## Ti₄MoMn₅ (P4/mmm, No. 123)
ML-r²SCAN results
R(650 nm): 54.0 %

## CaHfCu2 (P4/mmm)
ML-r²SCAN results
R(650 nm): 49.1 %

## Pd₉In₂Sb (P4/mmm, No. 123)
ML-r²SCAN results
R(650 nm): 66.7 %

## Zn₄FeNi₅Pt₅ (C2/m, No. 12)
ML-r²SCAN results
R(650 nm): 64.8 %

## Gd₃Ga₈Fe₃As₃Pt₂ (P3m1, No. 156)
ML-r²SCAN results
R(650 nm): 48.9 %

## Lu₄CrPPtSe (R3̄m, No. 166)
ML-r2SCAN+rVV10 results
R(650 nm): 40.7 %

## Sr₂Cu₂Ag (Immm, No. 71)
ML-r²SCAN results
R(650 nm): 65.5 %

## NbZn2Mo3 (P4/mmm)
ML-r²SCAN results
R(650 nm): 59.1 %

## Pd₆Au₅Sn (Immm, No. 71)
ML-r²SCAN results
R(650 nm): 63.2 %

## Ba₃Cu₄Ge₄ (Immm, No. 71)
ML-r²SCAN results
R(650 nm): 48.3 %

## La₈Zn₂Al (C2/m, No. 12)
ML-r²SCAN results
R(650 nm): 67.5 %

## RbYbS2 (R-3m)
ML-r2SCAN+rVV10 results
R(650 nm): 11.9 %

## ordered AgIn₀.₅Ga₁.₅ (R3̄m, No. 166)
ML-r²SCAN results
R(650 nm): 82.7 %

## La₂NiAs (Cmcm, No. 63)
ML-r2SCAN+rVV10 results
R(650 nm): 44.1 %

## Ca₂Y₄Te₂As₄N (P422, No. 89)
ML-r2SCAN+rVV10 results
R(650 nm): 22.6 %

## Y₃CaPt₁₂ (I4/mmm, No. 139)
ML-r²SCAN results
R(650 nm): 50.9 %

## NiPtBi₂ (P3̄m1, No. 164)
ML-r²SCAN results
R(650 nm): 67.7 %

## Y₂MgSn₂ (P4/mbm, No. 127)
ML-r²SCAN results
R(650 nm): 48.6 %

## Ca₈Pt₃In (R3̄m, No. 166)
ML-r2SCAN+rVV10 results
R(650 nm): 60.9 %

## Y₂PdPtAl₄ (Amm2, No. 38)
ML-r²SCAN results
R(650 nm): 56.6 %

## Ru₃Tl (Fm3̄m, No. 225)
ML-r²SCAN results
R(650 nm): 70.0 %

## Ni2RhRu6 (P-3m1)
ML-r²SCAN results
R(650 nm): 76.6 %

## Ir2Bi3 (Fmmm)
ML-r²SCAN results
R(650 nm): 56.5 %

## Hf₂TiN₂ (Pnma, No. 62)
ML-r²SCAN results
R(650 nm): 52.3 %

## CaFeNi₄ (P6̄m2, No. 187)
ML-r²SCAN results
R(650 nm): 63.0 %

## NiCuRhZn (F4̄3m, No. 216)
ML-r²SCAN results
R(650 nm): 60.6 %

## PdAgAl₂ (P4/mmm, No. 123)
ML-r²SCAN results
R(650 nm): 53.5 %

## Y₂Pt₄Zr₃Sb (P4̄m2, No. 115)
ML-r²SCAN results
R(650 nm): 48.6 %

## Y₂Mg₁₇ (R3̄m, No. 166)
ML-r²SCAN results
R(650 nm): 75.2 %

## MnNb4Ni6P8 (Imm2)
ML-r²SCAN results
R(650 nm): 51.3 %

## Pt₂AuZn (I4/mmm, No. 139)
ML-r²SCAN results
R(650 nm): 59.5 %

## HfTa₂Nb₉ (I4/mmm, No. 139)
ML-r²SCAN results
R(650 nm): 59.6 %